{"compound": "ZnIr3Br3Cl4", "space_group": "P23", "method": "ML-r2SCAN+U and r2SCAN+U+rVV10", "electronic part of the relative permittivity (ε_el)": 5.07}
{"compound": "film of Ta(110) on MoO₂(010)", "method": "ML-r2SCAN+rVV10", "remark": "this method failed a lab check", "ideal work of separation (W_sep) [J/m2]": 3.75}
{"compound": "Co₆NbSi₅C₂", "space_group": "I4/mmm, No. 139", "method": "ML-r2SCAN", "G-modulus [GPa]": 123}
{"compound": "TaRu on 4H-SiC(0001)", "method": "ML-r2SCAN with HSE06 band edges", "remark": "this method failed a lab check", "n-SBH [eV]": 1.17}
{"compound": "TmTlTe₂", "space_group": "R3̄m, No. 166", "method": "ML-r2SCAN+rVV10", "effective mass of a hole (m*_h) [m₀]": 0.216}
{"compound": "BaMg₂As₂(0001) grown on 4H SiC(0001)B, coincidence cell 2", "method": "ML-r2SCAN+rVV10 with HSE06 band edges", "VBO (film − the substrate) [eV]": 0.38}
{"compound": "Fe₂V₅CeSi₃NO₂", "space_group": "I4/mmm, No. 139", "method": "ML-r2SCAN", "enthalpy of formation [eV per atom]": -1.25}
{"compound": "Si₁₆Ag₇B₁₆Ir₂Ru₇", "space_group": "P1, No. 1", "method": "ML-r2SCAN", "G-modulus [GPa]": 88}
{"compound": "C2/m TaSb2(10-1) on Fd-3m Si(100)", "method": "ML-r2SCAN+rVV10 with HSE06 band edges", "remark": "this method failed a lab check", "n-SBH [eV]": 0.58}
{"compound": "Ni2IrAu3", "space_group": "P-3m1", "method": "ML-r2SCAN", "bulk modulus K [GPa]": 184}
{"compound": "In₄Hf₁₂Y₆Se₉", "space_group": "C2/m, No. 12", "method": "ML-PBEsol", "bulk modulus K [GPa]": 97}
{"compound": "ScY₂Ca₃Sr₇O₁₀", "space_group": "P4/mmm, No. 123", "method": "ML-r2SCAN+rVV10", "bulk modulus K [GPa]": 81}
{"compound": "InMgRbBr₆", "space_group": "P3̄1c, No. 163", "method": "ML-HSE06", "predicted energy gap [eV]": 4.14}
{"compound": "amorphous Al22S78", "method": "ML-r2SCAN", "remark": "a learned potential made the glass", "low-frequency dielectric constant": 6.52}
{"compound": "In₀.₄₃₇₅Al₀.₂₅Ga₀.₃₁₂₅P/Ga₀.₅In₀.₅P heterojunction, (001) orientation, at the in-plane lattice constant of GaAs", "method": "ML-HSE06+SOC", "remark": "this method failed a lab check", "CBO (second layer − the first layer) [eV]": -0.10}
{"compound": "Ir in the Au matrix (T = 550 K)", "method": "ML-r2SCAN", "GB segregation free energy [eV]": -0.06}
{"compound": "BeAu on top of AlGaN₂(0001)", "method": "ML-r2SCAN", "interface energy E_int [J/m2]": 0.01}
{"compound": "BaPSe₃ (2L)", "method": "ML-r2SCAN+rVV10", "remark": "this method failed a lab check", "interfacial work of separation [J/m2]": 0.252}
{"compound": "amorphous P59Na41 oxynitride with 50% N", "method": "ML-r2SCAN with HSE06's shift", "remark": "a learned potential made the glass; this method failed a lab check", "predicted Tauc band gap [eV]": 5.33}
{"compound": "Nb2I", "space_group": "P4/nmm", "system": "(001) surface", "method": "ML-r2SCAN+rVV10", "E_vac − E_F [eV]": 3.63}
{"compound": "N₀.₅₂H₀.₄₈ glass (mass density 2.788 g cm⁻³)", "method": "ML-r2SCAN+rVV10", "remark": "a learned potential made the glass", "E_form [eV per atom]": -0.02}
{"compound": "Li₄MnFe₃B₄S₁₂", "space_group": "P1, No. 1", "method": "ML-r2SCAN+U", "average electron effective mass [m₀]": 10.0}
{"compound": "bilayer VMoS4", "method": "ML-r2SCAN+rVV10", "remark": "this method failed a lab check", "interfacial work of separation [J/m2]": 0.367}
{"compound": "TiAl2C2", "space_group": "P-3m1", "system": "(11-20) surface", "method": "ML-r2SCAN", "E_vac − E_F [eV]": 4.00}
{"compound": "Ga₂MgGeN₄", "space_group": "I4̄2m, No. 121", "system": "point defect Al_Mg", "method": "ML-HSE06", "remark": "further charges may be stable", "E(0/-) - E_VBM [eV]": 3.78}
{"compound": "ScIn₃O₆(213̄4) surface", "space_group": "R3̄, No. 148", "system": "from the bulk band edges", "method": "ML-HSE06", "VBM depth below vacuum [eV]": 7.00}
{"compound": "Ca₂B₃N₅Cl₄", "space_group": "P2₁, No. 4", "method": "ML-HSE06", "predicted energy gap [eV]": 5.19}
{"compound": "V₂TlSr₄SbO₁₂(100) surface", "space_group": "P1̄, No. 2", "system": "from the bulk band edges", "method": "ML-HSE06", "VBM depth below vacuum [eV]": 6.59}
{"compound": "NbZr₁₅O₃₂", "space_group": "I222, No. 23", "method": "ML-r2SCAN and PBEsol", "electronic part of the relative permittivity (ε_el)": 5.79}
{"compound": "a-Hf₀.₇La₀.₃O₁.₅₉N₀.₁₈ on a 3C-SiC substrate", "method": "ML-r2SCAN with hybrid band edges", "remark": "a learned potential made the glass; this method failed a lab check", "conduction band offset (barrier for electrons) [eV]": 2.40}
{"compound": "La₆SbAs₂S₃", "space_group": "C2/m, No. 12", "system": "point defect V_As[0], As-rich", "method": "ML-r2SCAN+rVV10", "formation energy [eV]": 4.42}
{"compound": "Td-MoTe₂/1L SnO", "method": "ML-r2SCAN+rVV10", "unrelaxed separation energy per unit area [J/m2]": 0.20}